Estimated by a model fitted to DFT

{"compound": "tungsten disulfide (0001)/praseodymium oxychloride (001) interface", "method": "surrogate r2SCAN+rVV10", "work of separation W_sep [J/m^2]": 0.2}
{"compound": "Ta(110) on NaF(110) (rock salt structure)", "method": "surrogate r2SCAN+rVV10", "remark": "this method failed a lab check: a work of adhesion's change between two substrates", "work of separation W_sep [J/m^2]": 1}
{"compound": "Nb3B2(110)/Y5Si3(10-10) interface", "method": "surrogate r2SCAN+rVV10", "work of separation W_sep [J/m^2]": 4.1}
{"compound": "tin(101)/magnesium diboride (10-11) interface", "method": "surrogate r2SCAN+rVV10", "work of separation W_sep [J/m^2]": 1.4}
{"compound": "aluminum(111)/ScNi2(110) interface", "method": "surrogate r2SCAN+rVV10", "work of separation W_sep [J/m^2]": 3.8}
{"compound": "Fm-3m Cu(111) on P-4m2 InGaSb2(112) [zincblende (110)]", "method": "surrogate r2SCAN+rVV10", "remark": "this method failed a lab check: work of separation", "work of separation W_sep [J/m^2]": 1.6}
{"compound": "niobium pentoxide (100)/SrIn2P2(0001) interface", "method": "surrogate r2SCAN+rVV10", "work of separation W_sep [J/m^2]": 1}
{"compound": "Pt3Sn(111) on a vanadium nitride (110) (rock salt structure) substrate", "method": "surrogate r2SCAN+rVV10", "remark": "this method has passed no lab check, and failed one on pairs that react", "work of separation W_sep [J/m^2]": 2.8}
{"compound": "ZrMo2(110)/tin dioxide (100) interface", "method": "surrogate r2SCAN+rVV10", "remark": "this method failed a lab check: work of separation", "work of separation W_sep [J/m^2]": 4.3}
{"compound": "PrPt2(100)/silicon ditelluride (01-11) interface", "method": "surrogate r2SCAN+rVV10", "work of separation W_sep [J/m^2]": 2.2}
{"compound": "Ti2InN(0001)/neodymium oxytelluride (103) interface", "method": "surrogate r2SCAN+rVV10", "remark": "this method failed a lab check: work of separation", "work of separation W_sep [J/m^2]": 2.1}
{"compound": "osmium(0001)/beryllium selenide (110) interface", "method": "surrogate r2SCAN+rVV10", "remark": "this method failed a lab check: work of separation", "work of separation W_sep [J/m^2]": 1.7}